These notes report only estimates from a machine-learned model of what the named methods would give, not calculations or measurements. Some random noise has been added.

Applied to an interface between EuSi2 (ThSi2 type) and Ge(110) containing an interstitial Mo atom (remark: an idealized interface), estimated r2SCAN gives the energy of segregation (dopant at the optimal interface site minus dopant in the semiconductor) as -4.7 eV.
For reference, the estimated r2SCAN+rVV10 relaxed work of adhesion for the Cr(110)-on-Ni2Si(100) (Co2Si structure) interface carrying S at a coverage of 0.39 ML (remark: this method has passed no lab check, and failed one on pairs that react) is 1.1 J/m².
The estimated r2SCAN functional places the work of separation (relaxed, with the impurity staying on whichever surface gives the lower energy) for a film of Ni(001) on ZrO2(101) (tetragonal zirconia structure) with H at 8.8 atoms per nm² at the interface (remark: not checked against measurements) at about 0.75 J/m².
We consider substitutional Al on the In site and the N_i defect in adjacent positions in the bixbyite In2O3 lattice, for which the estimated HSE06 neutral-state binding energy is 0.7 eV.
Method: estimated r2SCAN; property: work of adhesion (energy per area to part the interface into relaxed surfaces, leaving the impurity where the energy is lower); structure: the interface between Ag(111) and rock salt-type TiN(001) containing 1/3 ML of C (remark: not checked against measurements); value: 1.23 J/m².
The interface segregation energy (referenced to the dopant inside the semiconductor, negative if the best interface site attracts it) that estimated r2SCAN assigns to a single B interstitial at the interface between Hf and Si(001) (remark: an idealized interface) is -4.71 eV.
If estimated HSE06 is used for the 1NN complex of S occupying one Si site with an extra Li atom between lattice sites in Si, the resulting pair stabilization energy (energy saved by combining two neutral defects into a neutral complex) is about 0.1 eV.
If you need the work of separation (relaxed, with the impurity staying on whichever surface gives the lower energy) for the interface between Mo(110) and berlinite-type AlPO4(10-12) containing 12.6 atoms of N per square nanometre (remark: this method failed a lab check: a work of adhesion's change between two substrates), estimated r2SCAN+rVV10 gives 0.4 J/m2.
Note that the estimated HSE06 binding energy (separated minus paired, all defects neutral) for one H atom in place of a host Si atom next to a single O interstitial in SiGe, ordered as zinc blende (the real alloy is random) is 1.5 eV.
With estimated r2SCAN, the segregation energy (best interface site versus semiconductor bulk, negative values favour pile-up) for N occupying one Si site at the interface that Si(001) forms with Sr (fcc) (remark: an idealized interface) is about -2.1 eV.
System: Ge (Fd-3m) with a substitutional Ca atom sitting right next to an interstitial S atom; functional: estimated HSE06; neutral-pair binding energy (positive when the pair is more stable than its separate neutral parts): 1.7 eV.
As for substitutional Bi at the Ti2Ga3 (relaxed from COD 1522704)/Ge(111) interface (remark: an idealized interface), the segregation energy (best interface site versus semiconductor bulk, negative values favour pile-up) with estimated r2SCAN comes out at about -1.44 eV.
